crystal & symmetry & method & solar absorptance α$_{s}$ (opaque) [%] \\
\hline
Pd$_{5}$Pt$_{2}$Ir$_{4}$ & C2/m, monoclinic & ML-r²SCAN & 20.1 \\
SrAuCu & P2$_{1}$3, cubic & ML-r²SCAN & 43.0 \\
Cr$_{3}$Fe$_{21}$Pt$_{8}$ & Pmmm, orthorhombic & ML-r²SCAN & 37.8 \\
Ti$_{4}$InIr$_{2}$PtRh$_{2}$ & P$\bar{4}$3m, cubic & ML-r²SCAN & 45.9 \\
Sr$_{5}$La$_{2}$Ni$_{3}$PtRh & R$\bar{3}$m, rhombohedral & ML-r²SCAN & 47.0 \\
Sr$_{4}$InSc$_{3}$ & Cmce, orthorhombic & ML-r²SCAN & 42.4 \\
La$_{4}$Ge$_{2}$C & Cmce, orthorhombic & ML-r²SCAN & 54.7 \\
Cu$_{2}$Au$_{8}$Ag & P$\bar{4}$m2, tetragonal & ML-r²SCAN & 21.3 \\
Ho$_{3}$PdGe$_{3}$ & C2/m, monoclinic & ML-r²SCAN & 51.4 \\
LaAu4Ga2Co & R-3m & ML-r²SCAN & 36.0 \\
Co$_{5}$Nb$_{2}$V & Pbam, orthorhombic & ML-r²SCAN & 39.7 \\
Ni$_{23}$GeAs$_{8}$C$_{7}$ & P$\bar{4}$3m, cubic & ML-r²SCAN & 42.8 \\